Estimates, from a fitted model

# ML-estimated formation enthalpy [eV per atom]; ML-estimated linear thermal expansion coefficient [10⁻⁶ K⁻¹]; ML-estimated thermal conductivity [W/(m K)]; ML-estimated indentation hardness [HV]; ML-estimated incompressibility [gigapascals]
Cs₀.₀₇Na₀.₉₃MnO₂ = -2.05 14 3.74 593 100
In₂FeO₄ = -1.79 6.6 7.4 776 164
Ti₁₃Ce = -0.02 9 7.7 310 96
Ni0.96Mg0.04O = -1.31 11 19.9 633 191
Cs₂TeSe₂ = -0.97 30 0.53 100 15.6
NbTe1.59O0.41 = -0.88 12 2.22 280 46.0
In₇RhN₈ = -0.07 6.8 16.7 900 150
sodium zirconate = -2.88 18 4.18 460 82
ZnF3 = -2.06 21 4.31 250 33.8
Ir₂GaTi = -0.77 9 18.6 900 255
tripotassium phosphate = -2.52 27 1.57 180 38.9
Cd₃Ag₆Cr₂Ge₃S₁₅ = -0.50 7.0 0.51 240 59
RuO4 = -0.64 40 3.62 190 12.2
GaZnNaF₆ = -2.91 15 3.60 280 62
Sr₅PN₅ = -0.97 15 2.06 490 70
Mg₃Lu = -0.08 19 48.7 140 45.9
Cu₃Sn₂ = -0.04 18 56 430 90
YP5 = -0.64 9 5.0 624 65
IBe₃ = -0.19 16 22.1 532 51
WMg₃N₄ = -1.00 7.0 11.3 1000 121
BCoSn (Pmma, orthorhombic) = -0.14 10 23.7 900 162
Li₀.₉Cu₀.₁Br = -1.67 43 0.83 49 25.3
NdCoTe₀.₀₂₉₈Se₂.₉₅₅₁ = -1.22 14 1.07 340 73
ErAs₃ = -0.76 13 7.8 390 73